Task: estimate the ML-r²SCAN+rVV10 result for tetragonal TaO$_2$ (100)/zinc-blende BN (111)B (remark: this method failed a lab check).
Answer: work of separation per unit area 2.32 J/m2

Q: What does ML-r²SCAN+rVV10 give for F-43m GaN(100) on C2/c BiVO4(11-1) (remark: this method failed a lab check)?
A: The work of separation per unit area is 2.44 J/m2.

Task: estimate the ML-r²SCAN+rVV10 result for Fm-3m VN(100) on P63/mmc Dy(10-10) (remark: this method failed a lab check).
Answer: work of separation per unit area 2.63 J/m2

Task: estimate the ML-r²SCAN+rVV10 result for cubic PbTe (100)/low-pressure Mg$_3$BN$_3$ (10$\bar{1}$0) (remark: this method failed a lab check).
Answer: work of separation per unit area 0.71 J/m2

Q: What does ML-r²SCAN+rVV10 give for orthorhombic FeAl$_6$ (001)/tetragonal CuInSe$_2$ (110), coincidence cell 2 (remark: this method failed a lab check)?
A: The work of separation per unit area is 1.33 J/m2.

Q: What does ML-r²SCAN+rVV10 give for hexagonal WN (10$\bar{1}$0)/monoclinic As$_2$Te$_3$ (001) (remark: this method failed a lab check)?
A: The work of separation per unit area is 0.43 J/m2.

Task: estimate the ML-r²SCAN+rVV10 result for orthorhombic MgB$_7$ (011)/monoclinic ZnAs$_2$ (010) (remark: this method failed a lab check).
Answer: work of separation per unit area 1.52 J/m2

Task: estimate the ML-r²SCAN+rVV10 result for cubic ZrMo$_2$ (100)/hexagonal BN (0001) (remark: this method failed a lab check).
Answer: work of separation per unit area 0.84 J/m2

Q: What does ML-r²SCAN+rVV10 give for hexagonal Ti$_2$AlC (0001)/cubic CaS (100) (remark: this method failed a lab check)?
A: The work of separation per unit area is 1.36 J/m2.

Q: What does ML-r²SCAN+rVV10 give for body-centered cubic Ag$_3$PO$_4$ (110)/tetragonal Ni$_3$P (110) (remark: this method failed a lab check)?
A: The work of separation per unit area is 1.55 J/m2.

Task: estimate the ML-r²SCAN+rVV10 result for cubic PrB$_6$ (111)/B1 NdSb (100) (remark: this method failed a lab check).
Answer: work of separation per unit area 0.95 J/m2

Q: What does ML-r²SCAN+rVV10 give for 3C-Ag (100)/cubic PtP$_2$ (100) (remark: this method failed a lab check)?
A: The work of separation per unit area is 1.95 J/m2.

Task: estimate the ML-r²SCAN+rVV10 result for CsCl-type TiTc (100)/hexagonal AlN (11$\bar{2}$0) (remark: this method failed a lab check).
Answer: work of separation per unit area 3.08 J/m2

Q: What does ML-r²SCAN+rVV10 give for hexagonal Mg (10$\bar{1}$0)/tetragonal Nb$_4$O$_5$ (201) (remark: this method failed a lab check)?
A: The work of separation per unit area is 1.72 J/m2.

Task: estimate the ML-r²SCAN+rVV10 result for Pnma Li3PO4(100) on Pmc21 AlInN2(110) [wurtzite (10-10)] (remark: this method failed a lab check).
Answer: work of separation per unit area 1.22 J/m2

Task: estimate the ML-r²SCAN+rVV10 result for cubic TbHg (110)/rhombohedral Ga$_2$O$_3$ (0001) (remark: this method failed a lab check).
Answer: work of separation per unit area 2.71 J/m2

Q: What does ML-r²SCAN+rVV10 give for trigonal MgBr$_2$ (0001)/antifluorite Ir$_2$P (111) (remark: this method failed a lab check)?
A: The work of separation per unit area is 0.39 J/m2.

Q: What does ML-r²SCAN+rVV10 give for tetragonal InGaAs$_2$ (112) [zincblende (110)]/trigonal Cs$_2$PtC$_2$ (10$\bar{1}$0) (remark: this method failed a lab check)?
A: The work of separation per unit area is 0.29 J/m2.

Task: estimate the ML-r²SCAN+rVV10 result for B1 KF (100)/H-phase Ti$_2$AlN (0001) (remark: this method failed a lab check).
Answer: work of separation per unit area 0.88 J/m2

Task: estimate the ML-r²SCAN+rVV10 result for CsCl-type HoMg (110)/cubic Si (111), coincidence cell 2 (remark: this method failed a lab check).
Answer: work of separation per unit area 2.84 J/m2

Task: estimate the ML-r²SCAN+rVV10 result for P63/mmc Dy(10-10) on P63mc ZnO(10-10) (remark: this method failed a lab check).
Answer: work of separation per unit area 3.25 J/m2

Task: estimate the ML-r²SCAN+rVV10 result for cubic InP (110)/cubic Ba$_2$MgWO$_6$ (100), coincidence cell 3 (remark: this method failed a lab check).
Answer: work of separation per unit area 0.73 J/m2

Q: What does ML-r²SCAN+rVV10 give for tetragonal Ta$_2$B (001)/antifluorite Na$_2$Te (110) (remark: this method failed a lab check)?
A: The work of separation per unit area is 1.23 J/m2.

Q: What does ML-r²SCAN+rVV10 give for hexagonal NbN (10$\bar{1}$0)/rhombohedral Bi$_2$GeTe$_4$ (0001) (remark: this method failed a lab check)?
A: The work of separation per unit area is 0.33 J/m2.

Task: estimate the ML-r²SCAN+rVV10 result for bcc Cr (100)/cubic Si (100) (remark: this method failed a lab check).
Answer: work of separation per unit area 3.05 J/m2

Task: estimate the ML-r²SCAN+rVV10 result for I4/mmm Sr4As2O(001) on Fm-3m Ir(100) (remark: this method failed a lab check).
Answer: work of separation per unit area 2.24 J/m2

Q: What does ML-r²SCAN+rVV10 give for orthorhombic Rh$_2$S$_3$ (100)/cubic BaSnO$_3$ (100) (remark: this method failed a lab check)?
A: The work of separation per unit area is 1.28 J/m2.

Task: estimate the ML-r²SCAN+rVV10 result for orthorhombic inverse perovskite Sr$_3$SiO (100)/t-ZrO$_2$ (101), coincidence cell 3 (remark: this method failed a lab check).
Answer: work of separation per unit area 0.77 J/m2

Q: What does ML-r²SCAN+rVV10 give for pyroxene-type BiGaO$_3$ (010)/wurtzite-derived Mg$_2$PN$_3$ (100) (remark: this method failed a lab check)?
A: The work of separation per unit area is 1.03 J/m2.

Task: estimate the ML-r²SCAN+rVV10 result for cubic CsF (100)/tetragonal Cs$_2$HgO$_2$ (001) (remark: this method failed a lab check).
Answer: work of separation per unit area 0.36 J/m2

Task: estimate the ML-r²SCAN+rVV10 result for hexagonal LaSeF (0001)/CsCl-type TbMg (110) (remark: this method failed a lab check).
Answer: work of separation per unit area 1.49 J/m2

Q: What does ML-r²SCAN+rVV10 give for Pnma PtSi(101) on R-3m KDyS2(10-14) (remark: this method failed a lab check)?
A: The work of separation per unit area is 0.97 J/m2.